Every entry in this file is a machine-learned estimate of what the listed functional would return, not a calculated or measured result. Some random noise has been added.

The ML-r2SCAN+rVV10 result for the impurity-modified work of separation of Bi(0001)/MgB-ended aluminium diboride-type MgB2(10-14) with 7.8e14 Mn atoms per square centimetre between film and substrate (remark: this method has passed no lab check, and failed one on pairs that react) is 1.59 J/m².
Within the ML-r2SCAN approximation, the work of separation for Zr(0001) bonded to FeB-type TiSi(110) with 5.4e14 Cl atoms per square centimetre in between (remark: not checked against measurements) takes the value 0.75 J/m2.
Estimated interfacial work of separation (both surfaces relaxed, impurity retained by the one that binds it more strongly) for Na(110) on TiO2-ended SrTiO3(001) (cubic perovskite structure) with S at a dose of 4.9e14 cm^-2 where the two meet (remark: this method failed a lab check: a work of adhesion's change between two substrates) (ML-r2SCAN+rVV10): 1.76 J/m².
In this work, the film-substrate work of separation (including relaxation, with the impurity remaining on the surface where it is more stable) for SrHfO3(001) (orthorhombic perovskite structure) coated with RuAl(110), with S at 10.6 atoms per nm² at the boundary (remark: this method failed a lab check: a work of adhesion's change between two substrates) at the ML-r2SCAN+rVV10 level is 0.47 J/m2.
The ML-r2SCAN prediction for the work of separation of the Fe(110)/MnP-type NiGe(011) boundary decorated with 7.5 atoms/nm² of C (remark: not checked against measurements) is about 2.4 J/m².
For Ag(111) on β-YF3-type YF3(111) with Mg at a dose of 3.4e14 cm^-2 trapped beneath the film (remark: not checked against measurements), we find the ML-r2SCAN relaxed work of adhesion to be about 0.9 J/m².
Based on ML-r2SCAN+rVV10, the film-substrate work of separation (including relaxation, with the impurity remaining on the surface where it is more stable) for B-ended aluminium diboride-type VB2(0001) coated with Ru(0001), with C at a dose of 5.6e14 cm^-2 at the boundary (remark: this method has passed no lab check, and failed one on pairs that react) is estimated at 3.71 J/m².
We report the ML-r2SCAN+rVV10 separation energy per unit area (after relaxation, impurity kept on the side that minimizes the energy) for Ni2Si(210) (Co2Si structure) covered first with 1.0e15 O atoms per square centimetre and then with Os(0001) (remark: this method has passed no lab check, and failed one on pairs that react) as 1.3 J/m2.
Note on Pt-ended delafossite-type PtCoO2(0001) covered first with Cl at 1/4 monolayer coverage and then with Pd(111) (remark: this method has passed no lab check, and failed one on pairs that react): impurity-modified work of separation with ML-r2SCAN+rVV10 is about 2.02 J/m2.
